Estimates for ideal, clean interfaces

We ran ML-r²SCAN+rVV10 on Hf(0001) on RbYS2(10-14) (remark: this method failed a lab check: work of separation) and found that its ideal work of separation is 1.1 J/m2.
We ran ML-r²SCAN+rVV10 on K2Se(111) on RbLuSe2(10-14) and found that its ideal work of separation is 0.3 J/m2.
When TaO2(101) on Na3As(0001) is calculated with ML-r²SCAN+rVV10 (remark: this method failed a lab check: work of separation), the ideal work of separation is 0.6 J/m2.
We ran ML-r²SCAN+rVV10 on NaO(0001) on V2O5(001) and found that its ideal work of separation is 1 J/m2.
We ran ML-r²SCAN+rVV10 on P4/mmm PdHg(110) on P213 CoSi(110) and found that its ideal work of separation is 2.4 J/m2.
We ran ML-r²SCAN+rVV10 on P63/mmc Dy(10-10) on R-3c LaAlO3(01-12) (remark: this method failed a lab check: work of separation) and found that its ideal work of separation is 2.3 J/m2.
When tetragonal MoO2(100) on Nb4AlC3(0001) is calculated with ML-r²SCAN+rVV10, the ideal work of separation is 3.6 J/m2.
We ran ML-r²SCAN+rVV10 on Mo(110) on CoO-ended PtCoO2(01−11) (delafossite structure) (remark: this method has passed no lab check, and failed one on pairs that react) and found that its ideal work of separation is 3.7 J/m2.
When HfS2(0001) on SiS2(100) is calculated with ML-r²SCAN+rVV10, the ideal work of separation is 0.2 J/m2.
We ran ML-r²SCAN+rVV10 on Bi2O2Te(103) on BaZrN2(001) and found that its ideal work of separation is 0.9 J/m2.
When the K(110)/TaN(10−11) (ε-TaN structure) interface is calculated with ML-r²SCAN+rVV10 (remark: this method has passed no lab check, and failed one on pairs that react), the ideal work of separation is 1.1 J/m2.
When CoGa3(001) on Pd3Sn(100) is calculated with ML-r²SCAN+rVV10, the ideal work of separation is 3.9 J/m2.
We ran ML-r²SCAN+rVV10 on PbF2(110) on NaHF2(01-12) and found that its ideal work of separation is 0.4 J/m2.
When Ta2C(0001) on Ta2Si(101) is calculated with ML-r²SCAN+rVV10, the ideal work of separation is 4.8 J/m2.
We ran ML-r²SCAN+rVV10 on Pm(0001) on KHgF3(110) (remark: this method failed a lab check: work of separation) and found that its ideal work of separation is 4.1 J/m2.
We ran ML-r²SCAN+rVV10 on TiAl(001) on TmIn3(100) and found that its ideal work of separation is 3.4 J/m2.